Surrogate-model predictions

When the Fdd2 Y3Ge5(010)/R-3c Ti2O3(11-20) interface is calculated with ML-r²SCAN+rVV10, the work of interfacial separation is 1.32 J/m2. We ran ML-r²SCAN+rVV10 on the P4/mbm Nb3Si2(100)/Fm-3m Rh(100) interface and found that its work of interfacial separation is 5.41 J/m2. When the Fm-3m Au(111)/I4/mmm KAgO(110) interface is calculated with ML-r²SCAN+rVV10 (remark: this method failed a lab check: work of separation), the work of interfacial separation is 0.71 J/m2. We ran ML-r²SCAN+rVV10 on Cmcm TiSi2(001) on I4/mmm Sr2TiO4(110) (remark: this method failed a lab check: work of separation) and found that its work of interfacial separation is 1.34 J/m2.